Machine-learning estimates, not calculations

Compound & Functional & Remark & W_sep [J/m²] \\
\hline
Fm-3m ThGe (100) with a Fm-3m DyH2 (111) overlayer & ML-r2SCAN+rVV10 & - & 1.6 \\
I-4 Ni3P(100) on R-3m RbLaS2(10-14) & ML-r2SCAN+rVV10 & this method failed a lab check: work of separation & 1.4 \\
P-3m1 Li2CeP2 (0001) with a Fd-3m C (110) overlayer & ML-r2SCAN+rVV10 & - & 1 \\
La (001) on top of ScN (001) (rock salt structure) & ML-r2SCAN+rVV10 & this method failed its lab check & 1.3 \\